# Machine-learning estimates for materials that may not exist (not first-principles results)

cubic Na$_{3}$Sb (trisodium antimonide) in Fm$\bar{3}$m, #225
functional: ML-r2SCANh
estimated E$_{gap}$: 1.50 eV

monoclinic Sr$_{3}$Ge$_{2}$O$_{7}$ in P2$_{1}$/m, #11
functional: ML-DFT-r2SCAN
ε$_{∞}$ (r2SCAN): 3.01

monoclinic TlWCl$_{6}$ in C2/c, #15
functional: ML-r2SCAN+U+rVV10
enthalpy of formation: -1.05 eV/atom

Sc$_{3}$Si$_{5}$ deposited on ZnO (000$\bar{1}$)
functional: ML-r2SCAN with HSE06 band edges
remark: this method failed a lab check
E$_{c}$ − E$_{F}$ at the interface: -0.17 eV

orthorhombic Ru$_{2}$W$_{3}$O$_{12}$ in Cmm2, #35, neutral O vacancy ($\mathrm{V_{O}}$), μ_O at the O-rich limit
functional: ML-DFT-r2SCAN
ΔE$_{f}$: 3.87 eV

tetragonal Ni$_{5}$SnS in P4/mmm, #123
functional: ML-DFT-r2SCAN
orientation-averaged linear expansion coefficient α(300 K): 14.5 ppm/K

HfInAgSe2S2 in P21/m
functional: ML-r2SCAN+rVV10
enthalpy of formation: -0.97 eV/atom

R$\bar{3}$m CdCN$_{2}$ (11$\bar{2}$0)/P2$_{1}$/c TaON (11$\bar{1}$) junction
functional: ML-r2SCAN+rVV10 with HSE06 band edges
valence band discontinuity ΔE$_{v}$ (positive if higher in the film): 0.58 eV

rhombohedral BaCo$_{2}$MnHPO$_{2}$F$_{2}$ in R3m, #160
functional: ML-DFT-r2SCAN
modulus of rigidity (G): 32.6 GPa

amorphous Si$_{0.46}$Sn$_{0.28}$Hf$_{0.17}$In$_{0.09}$O$_{1.955}$
functional: ML-r2SCAN+rVV10
remark: a learned potential made the glass
formation energy E$_{f}$: -2.59 eV/atom

Ni5B3 in P-1, B and Ni on each other's sites, charge: 0
functional: ML-DFT-r2SCAN
energy required to interchange two atoms on nearby lattice sites: 2.36 eV

hexagonal PdMoN$_{2}$ in P$\bar{6}$m2, #187
functional: ML-DFT-r2SCAN
enthalpy of formation: -0.21 eV/atom

amorphous Sb$_{0.15}$Te$_{0.24}$Se$_{0.61}$
functional: ML-r2SCAN+D3
remark: a learned potential made the glass
estimated band gap E$_{g}$ excluding band-tail states: 1.01 eV

orthorhombic FrSb in P2$_{1}$2$_{1}$2$_{1}$, #19, (011) facet
functional: ML-r2SCAN+rVV10
ionization energy: 2.25 eV

cubic Pb$_{7}$SiTe$_{8}$ in Fm$\bar{3}$m, #225, temperature: 300
functional: ML-r2SCAN+rVV10
isotropic average of the lattice thermal conductivity tensor at 300 K without isotopic disorder (phonon Boltzmann equation, r2SCAN meta-GGA): 0.77 W m⁻¹ K⁻¹

ScCo$_{2}$ deposited on Ge (001)
functional: ML-DFT-r2SCAN
interfacial energy γ: 0.33 J/m^2

β-nickelous hydroxide
functional: ML-r2SCAN+U+rVV10
hole eff. mass: 2.47 m_0

triclinic PbCuF$_{6}$ in P$\bar{1}$, #2
functional: ML-r2SCAN+U and HSE06
ε$_{s}$: 6.7

tetragonal Ba$_{3}$SrZr$_{4}$O$_{11}$Se in P4/nmm, #129
functional: ML-DFT-r2SCAN
estimated E$_{gap}$: 2.65 eV

monoclinic YSbS$_{3}$ in P2$_{1}$/m, #11
functional: ML-r2SCAN+D4
isotropic average of the lattice thermal conductivity tensor at 300 K without isotopic disorder (phonon Boltzmann equation, r2SCAN meta-GGA): 3.8 W m⁻¹ K⁻¹

triclinic Ga$_{3}$AlTeSe$_{3}$ in P1, #1, (01$\bar{1}$) facet
functional: ML-r2SCAN+rVV10
ionization energy: 5.55 eV

InAs–In$_{0.5}$Al$_{0.5}$As$_{0.3125}$Sb$_{0.6875}$ heterointerface on a (001) GaSb substrate
functional: ML-HSE06 + spin-orbit coupling
remark: this method failed a lab check
valence band discontinuity ΔE$_{v}$ (positive if higher in the first layer): -0.31 eV

rhombohedral KY$_{2}$U$_{6}$Ga$_{14}$O$_{2}$ in R$\bar{3}$m, #166, (01$\bar{1}$2) facet
functional: ML-RPBE
O adsorption energy (RPBE): -1.84 eV

orthorhombic MgGeO$_{3}$ (magnesium metagermanate) in Cmcm, #63, Cr substituting for Mg ($\mathrm{Cr_{Mg}}$), Δμ at the growth limit of lowest defect ΔH$_{f}$
functional: ML-r2SCAN with HSE06 band edges
remark: further charges may be stable
formation energy with the Fermi level at midgap: 0.04 eV

Pnma ThS$_{2}$ (100)/P4/nmm BiOI (001) stack
functional: ML-r2SCAN+rVV10
remark: this method failed a lab check
work of separation per unit area: 0.20 J/m^2

ScAg$_{4}$ deposited on diamond (001)
functional: ML-DFT-r2SCAN
interfacial energy γ: 3.72 J/m^2

hexagonal Ba$_{7}$I$_{2}$F$_{12}$ in P$\bar{6}$, #174
functional: ML-DFT-r2SCAN
ε$_{s}$: 10.0

BiAlO$_{3}$–BaZr$_{x}$Ge$_{1-x}$O$_{3}$ (x = 0.75) heterointerface on a (001) Ca$_{0.5}$Pb$_{0.5}$Zr$_{0.5}$Ge$_{0.5}$O$_{3}$ substrate
functional: an ML model of a dielectric-dependent hybrid + spin-orbit coupling
remark: this method failed a lab check
valence band discontinuity ΔE$_{v}$ (positive if higher in the first layer): 0.93 eV

K2TeCl6 in P21/c, Cl vacancy
functional: ML-DFT-HSE06
remark: further charges may be stable
(0/−1) defect level above the top of the valence band: 2.48 eV

monoclinic Zr$_{5}$Ge in C2/m, #12
functional: ML-DFT-r2SCAN
enthalpy of formation: -0.25 eV/atom

orthorhombic K$_{5}$CaInSiSe$_{7}$ in Pba2, #32, (111) facet, from the bulk band edges
functional: ML-r2SCAN+rVV10
ionization energy: 4.47 eV

hexagonal Y$_{12}$AlFe$_{9}$CuPd$_{3}$ in P6$_{3}$/mmc, #194
functional: ML-DFT-r2SCAN
K$_{0}$: 74 GPa